{"formula": "AgGa4Ta3Rb2F24", "sg": "P-1", "xc": "ML-r2SCAN meta-GGA", "CBM effective mass [m0]": 12.0}
{"formula": "CuPtO2", "sg": "Pmna", "xc": "ML-r2SCAN meta-GGA", "CBM effective mass [m0]": 2.57}
{"formula": "NbTa2KCs2Cl18", "sg": "C2/m", "xc": "ML-r2SCAN+rVV10", "CBM effective mass [m0]": 5.8}
{"formula": "TlGeF3", "sg": "P2/m", "xc": "ML-r2SCAN+rVV10", "CBM effective mass [m0]": 0.83}
{"formula": "MoSnFeO6", "sg": "P42nm", "xc": "ML-r2SCAN+U", "CBM effective mass [m0]": 4.0}
{"formula": "CrLu6Ge2S14", "sg": "P1", "xc": "ML-r2SCAN meta-GGA", "CBM effective mass [m0]": 3.8}
{"formula": "C14H26Cl8Cu2N4O2", "sg": "P-1", "xc": "ML-r2SCAN+rVV10", "CBM effective mass [m0]": 15.2}
{"formula": "PuLi7O6", "sg": "R3", "xc": "ML-r2SCAN+U", "CBM effective mass [m0]": 20.1}
{"formula": "CdBe3MgS5", "sg": "P-4m2", "case": "carriers: electrons", "xc": "ML-HSE06 with spin-orbit coupling where it matters, over all directions", "CBM effective mass [m0]": 0.47}
{"formula": "FeSr2AsO6", "sg": "Fm-3m", "xc": "ML-HSE06 with spin-orbit coupling where it matters, over all directions", "CBM effective mass [m0]": 1.60}
{"formula": "Ga2PdO5", "sg": "P1", "xc": "ML-r2SCAN meta-GGA", "CBM effective mass [m0]": 1.65}
{"formula": "Pb5Li2Cl12", "sg": "C2/m", "xc": "ML-r2SCAN+rVV10", "CBM effective mass [m0]": 0.96}
{"formula": "Na3ScP2O8", "sg": "C2/m", "xc": "ML-r2SCAN meta-GGA", "CBM effective mass [m0]": 3.2}
{"formula": "C14H7ReN4O5", "sg": "P-1", "xc": "ML-r2SCAN+rVV10", "CBM effective mass [m0]": 8.4}
{"formula": "MgCd2Sb2", "sg": "P1", "xc": "ML-r2SCAN+rVV10", "CBM effective mass [m0]": 0.134}
{"formula": "AgMg4As3O12", "sg": "C2/c", "xc": "ML-r2SCAN meta-GGA", "CBM effective mass [m0]": 0.41}
{"formula": "CuScK4Cs4As4", "sg": "I4122", "xc": "ML-r2SCAN+rVV10", "CBM effective mass [m0]": 0.36}
{"formula": "Ni3HfO5", "sg": "Pc", "xc": "ML-r2SCAN+U", "CBM effective mass [m0]": 6.6}
{"formula": "AgNi2Cu2GaO6", "sg": "R-3m", "xc": "ML-r2SCAN meta-GGA", "CBM effective mass [m0]": 1.41}
{"formula": "SnAl2SrSe6", "sg": "C2/c", "xc": "ML-r2SCAN+rVV10", "CBM effective mass [m0]": 0.33}
{"formula": "Ac2PH2Cl", "sg": "P-3m1", "xc": "ML-r2SCAN meta-GGA", "CBM effective mass [m0]": 0.44}
{"formula": "Li2CuCl4 (Kochi's catalyst)", "sg": "Imma", "xc": "ML-r2SCAN+rVV10", "CBM effective mass [m0]": 8.1}
{"formula": "TmLaO3", "sg": "P63/mmc", "xc": "ML-r2SCAN meta-GGA", "CBM effective mass [m0]": 0.71}
{"formula": "Fe2SrNa3F10", "sg": "P1", "xc": "ML-r2SCAN+U", "CBM effective mass [m0]": 30}
{"formula": "C26H18Br4CuAs4O2", "sg": "P-1", "xc": "ML-r2SCAN+rVV10", "CBM effective mass [m0]": 13.4}
{"formula": "Au2Ba4O7", "sg": "P21/c", "xc": "ML-r2SCAN+U", "CBM effective mass [m0]": 2.22}
{"formula": "Tl4Sn5S12", "sg": "P-1", "xc": "ML-r2SCAN+rVV10", "CBM effective mass [m0]": 0.90}
{"formula": "CuW2LuTe4", "sg": "R3m", "case": "carriers: electrons", "xc": "ML-HSE06 with spin-orbit coupling where it matters, over all directions", "CBM effective mass [m0]": 0.66}
{"formula": "FrHS2O6F2", "sg": "C2/c", "xc": "ML-r2SCAN meta-GGA", "CBM effective mass [m0]": 0.54}
{"formula": "CaPbO3 (calcium metaplumbate)", "sg": "Cmcm", "xc": "ML-r2SCAN meta-GGA", "CBM effective mass [m0]": 0.34}
{"formula": "CaLiBiF6", "sg": "P42nm", "xc": "ML-r2SCAN meta-GGA", "CBM effective mass [m0]": 1.99}
{"formula": "Rb2PbZr3O8", "sg": "R3m", "xc": "ML-r2SCAN meta-GGA", "CBM effective mass [m0]": 1.93}